Estimates from a network trained on simulations for known or invented materials (not calculations).

La₅TiAlY₅O₂₁ in P1 / ML-PBE0 / formation energy -3.30 eV per atom
amorphous SiO₂/HfO₂ stack with an oxide layer whose cations are 50% calcium and 50% tungsten / ML-DFT-r2SCAN (remark: a learned potential made the glass; this method failed a lab check; the HfO2 is largely crystalline) / threshold shift -0.493 V